At the ML-r2SCAN level, BeS (P6₃mc) shows a birefringence of 0.010.
According to ML-r2SCAN, Ca₄Fe₇Sb₆ (Im3̄m) has a daylight through a 10 nm film of 30.5 %.
According to ML-r2SCAN, Be₂GeS₄ (P2) has a net magnetic moment of 0.000 μB per atom.
At the ML-r2SCAN+rVV10 with HSE06 band edges level, MgAl₂Se₄(0001) covered by GdGaO₃(110) (remark: 4f levels left out) shows a conduction offset (film less substrate) of 1.87 eV.
At the ML-r2SCAN level, Ca₂CuGe (P2₁/m) shows a lead of parallel spins over the best other order of -1 meV per magnetic atom.
At the ML-r2SCAN level, W₄Rh₃Au₄ (Immm) shows a transverse sound speed of 1.98 km/s.
According to ML-r2SCAN, Ir₂GeMg (P2₁/c) has an interband ε2 (1.5 eV) of 20.3.
According to ML-r2SCAN + SOC, CaSe₂F₁₀ (C2/c) has a valence spin splitting coefficient α of 0.0000 eV Å.
According to ML-r2SCAN+U and HSE06, NaFeAs₂O₇ (C2) has a strongest infrared line of 804 cm-1.
At the ML-r2SCAN+rVV10 level, Au4SbO (C2/m) shows a lowest plasmon of 11.3 eV.
At the ML-r2SCAN level, Te₂Ni₄GaK₃ (P4̄m2) shows an interband ε2 (1 eV) of 12.9.
At the ML-r2SCAN level, Ba2LaAg6Pt3 (I-4m2) shows a cohesive energy with spin-orbit coupling of 3.81 eV/atom.